Estimates for ideal, clean interfaces

{"compound": "bcc Na (110) on a cubic Cs2SnCl6 (110) substrate", "method": "ML-predicted r2SCAN+rVV10", "remark": "this method failed a lab check: work of separation", "interface separation energy [J/m²]": 1.2}
{"compound": "tetragonal CuAu (101) on a cubic RbAu (100) substrate", "method": "ML-predicted r2SCAN+rVV10", "remark": "this method failed a lab check: work of separation", "interface separation energy [J/m²]": 1.3}
{"compound": "N-terminated Ti3AlN (111) (antiperovskite type) covered by Mg (0001)", "method": "ML-predicted r2SCAN+rVV10", "remark": "this method has passed no lab check, and failed one on pairs that react", "work of interfacial separation per unit area [J/m²]": 1.9}
{"compound": "rhombohedral Y6WO12 (01-12) on a rhombohedral RbTmS2 (10-11) substrate", "method": "ML-predicted r2SCAN+rVV10", "interface separation energy [J/m²]": 1.1}
{"compound": "Fm-3m Cu(100) on P63/mmc CuScO2(11-20)", "method": "ML-predicted r2SCAN+rVV10", "remark": "this method failed a lab check: work of separation", "interface separation energy [J/m²]": 1.3}
{"compound": "fcc Pt (110) on a tetragonal Ta3B2 (110) substrate", "method": "ML-predicted r2SCAN+rVV10", "interface separation energy [J/m²]": 5.8}
{"compound": "tetragonal LaCuOS (102) on a cubic KZnF3 (100) substrate", "method": "ML-predicted r2SCAN+rVV10", "interface separation energy [J/m²]": 1.1}
{"compound": "I4/mmm In(001) on Pm-3m BaSnO3(100)", "method": "ML-predicted r2SCAN+rVV10", "remark": "this method failed a lab check: work of separation", "interface separation energy [J/m²]": 1.3}